Calculated results with some random noise added

Within approximate DFT-HSE06, Sn on In's site next to W on In's site in InGaZnO4 (P2/m) (an ordered alloy) is found to have a pair binding energy (Fermi level at the conduction band minimum, isolated defects minus complex) of -0.61 eV.
The Cu-N pair (CuGa–NAs) in zinc-blende GaAs was studied in approximate DFT-HSE06, where its pair binding energy (Cu$_{Ga}$ (q = -2) + N$_{As}$ (q = 0) -> (Cu$_{Ga}$–N$_{As}$) (q = -2), isolated defects minus complex) equals 0.18 eV.
The C-Li pair (C$_{N}$–Li$_{i}$) in wurtzite GaN was studied in approximate DFT-HSE06, where its pair binding energy (C$_{N}$ (q = -1) + Li$_{i}$ (q = +1) -> (C$_{N}$–Li$_{i}$) (q = 0), isolated defects minus complex) equals 0.87 eV.
Within approximate DFT-HSE06, Y on Al's site next to Zr on Al's site in wurtzite AlN (P63mc) is found to have a pair binding energy (Y$_{Al}$ (q = 0) + Zr$_{Al}$ (q = +1) -> (Y$_{Al}$–Zr$_{Al}$) (q = +1), isolated defects minus complex) of 0.4 eV.
Within approximate DFT-HSE06, the Mg-vacancy pair (MgB–VB) in BN (F$\bar{4}$3m) (remark: Mg_B–v_B can rearrange into a lower defect) is found to have a pair binding energy (Mg$_{B}$ (q = -1) + Va$_{B}$ (q = -2) -> (Mg$_{B}$–Va$_{B}$) (q = -3), isolated defects minus complex) of -0.23 eV.
The La-Nb pair (LaHf–NbHf) in monoclinic HfO$_2$ was studied in approximate DFT-HSE06, where its pair binding energy (La$_{Hf}$ (q = 0) + Nb$_{Hf}$ (q = +1) -> (La$_{Hf}$–Nb$_{Hf}$) (q = +1), isolated defects minus complex) equals 0.22 eV.
The Si-vacancy pair (SiHf–VO) in HfZrO$_4$ (Pc) (ordered arrangement of the alloy atoms) was studied in approximate DFT-HSE06, where its pair binding energy (Si$_{Hf}$ (q = 0) + Va$_{O}$ (q = 0) -> (Si$_{Hf}$–Va$_{O}$) (q = 0), isolated defects minus complex) equals 0.61 eV.
Within approximate DFT-HSE06, Be on Si's site next to Mg on Si's site in 4H-SiC (P63mc) is found to have a pair binding energy (neutral defects, isolated defects minus complex) of 0.69 eV.